Provenance: each value below was estimated by a machine-learned model emulating the named method, and none was calculated or measured. Some random noise has been added.

Checked the estimated HSE06 binding energy (neutral pair relative to its separate neutral parts, positive if bound) for the O monovacancy and interstitial Ni on neighbouring sites in ZrO2 and got 1.5 eV.
Checked the estimated HSE06 defect-defect binding energy for zinc-blende ZnTe containing C at a site normally held by Zn and interstitial B as nearest neighbours (remark: all defects neutral) and got about 3.6 eV.
Estimated HSE06 puts the neutral-pair binding energy (positive when the pair is more stable than its separate neutral parts) for a complex of the Fe-on-Sn substitution and one N atom in place of a host O atom at nearest-neighbour separation in SnO2 at about 1.40 eV.
Going by estimated HSE06, the defect-pair binding energy (all species neutral, positive for attraction) for Pd at a site normally held by Zr directly beside Si occupying one O site in ZrO2 (P21/c) should be 3.6 eV.
According to estimated HSE06, the pair binding energy for the C-on-La substitution and Se occupying one O site side by side in rhombohedral LaAlO3 (remark: all defects neutral) equals about 1.6 eV.
What does estimated HSE06 give for the binding energy (energy released when two neutral defects form a neutral pair) of a complex of Se at a site normally held by O and the Mo interstitial at nearest-neighbour separation in SnO2 (P42/mnm)? about 0.35 eV.
Within the estimated HSE06 approximation, the defect-pair binding energy for interstitial Au and Zr on the Zn sublattice side by side in ZnSe (F-43m) (remark: all defects neutral) takes the value about 1.5 eV.
For a single Fe interstitial next to Cu at an interstitial site in zinc-blende GaSb, the neutral-pair binding energy expected from estimated HSE06 is 1.35 eV.
